# Neural-network predictions for real and hypothetical materials (not calculations)

Calculations on a two-layer TaS slab with ML-r2SCAN+rVV10 (remark: this method failed a lab check) yield a work of adhesion of 0.539 J/m2. With ML-r²SCAN, we obtain for amorphous Al2O3–Na2O (67 mol% Al2O3, 33 mol% Na2O) (remark: a learned potential made the glass) a static relative permittivity of 7.5. With ML-r²SCAN, we obtain for a single silicon impurity atom in fcc platinum a solution energy relative to the elemental solute of -1.40 eV. Calculations on a Ta5Ge3(101) slab in P2_1 with ML-r²SCAN yield a work function Φ of 4.24 eV. With ML-RPBE, we obtain for an Ir2Sc4O(010) slab in Pccm a RPBE adsorption energy of N of -1.15 eV. Calculations on a missing S atom (V_S) in NiMg4Ca2S7 in R-3m (Δμ at the growth limit of lowest defect ΔHf) with ML-r2SCAN with HSE06 band edges (remark: further charges may be stable) yield a midgap formation energy of 2.13 eV. Calculations on Sn incorporated on the Zr sublattice (Sn_Zr) in Ga2ZnZrMgO7 in Imma with ML-r2SCAN with HSE06 band edges (remark: further charges may be stable) yield a transition level ε(0/-) measured from the VBM of 4.46 eV. Calculations on a Sn4Zr2Rh(0001) slab in R-3m with ML-r2SCAN+rVV10 yield a surface formation energy of 0.81 J/m2. With ML-r2SCAN on a learned potential's paths, we obtain for Mg migration by the vacancy mechanism in MgCdO2 in Pmc21 (charge: 2, path: the easiest) a diffusion energy barrier of 1.62 eV. Calculations on a CmP(100) slab in Fm-3m with ML-RPBE yield a RPBE adsorption energy of H of 0.01 eV. With ML-r²SCAN, we obtain for an IrHf2CuS6(10-2) slab in P2_1/c (from the bulk band edges) an IP of 5.45 eV. With ML-r²SCAN, we obtain for an YCu5/CdSe(10-10) Schottky contact an energy per unit interface area of -0.35 J/m2. With ML-r2SCAN+rVV10 with HSE06 band edges, we obtain for a Ta2GaC(0001)/CaZrO3(010) Schottky contact (remark: this method failed a lab check) an n-type Schottky barrier of 1.44 eV. Calculations on PrSmLuMgO8 in Cm with ML-r²SCAN yield an incompressibility of 125 GPa. With ML-r2SCAN, quasi-harmonic to first order, we obtain for KLiHoAl3O8 in P4/mmm an average linear CTE at 300 K (r2SCAN) of 9.6 10⁻⁶/K. With ML-r2SCAN+rVV10, we obtain for a two-layer Ag2AsF(H2O) slab (remark: this method failed a lab check) a work of adhesion of 0.438 J/m2. With ML-HSE06+SOC, we obtain for the junction between In0.375Ga0.625As0.0625Sb0.9375 and InxGa1−xAs (x = 0.375), (001) orientation, at the in-plane lattice constant of InAs (remark: this method failed a lab check) a conduction band step from In0.375Ga0.625As0.0625Sb0.9375 to In0.375Ga0.625As of -0.65 eV. Calculations on Sb(0001) on top of LaAlO3(10−10) (rhombohedral perovskite structure) with ML-r2SCAN+rVV10 with HSE06 band edges yield an n-type Schottky barrier of 2.23 eV. With ML-HSE06 on a learned potential's paths, we obtain for Ti migration by the interstitial mechanism in TiGeO4 in I41/a (charge: 4, path: the easiest) a diffusion energy barrier of 2.15 eV. Calculations on amorphous In9Sb13Se78 (at.%) with ML-r2SCAN with HSE06's shift (remark: a learned potential made the glass; this method failed a lab check) yield an estimated E_Tauc of 1.22 eV. With ML-r2SCAN+rVV10, we obtain for MnCd4Te4Se in I-4 a formation energy per atom of -0.56 eV per atom. Calculations on the (021) surface of In2Pt3Ta in Cmmm with ML-r²SCAN yield a work function Φ of 4.48 eV. Calculations on Cu(001) on top of Mo2C(110) (ζ-Fe2N structure) with ML-r2SCAN+rVV10 (remark: this method failed a lab check) yield an interfacial work of separation of 3.47 J/m2. Calculations on Pt3Nb2Se8 in Pbam with ML-r²SCAN yield an isotope-pure κph at T = 300 K, averaged over directions (BTE, r2SCAN) of 8.9 W m⁻¹ K⁻¹.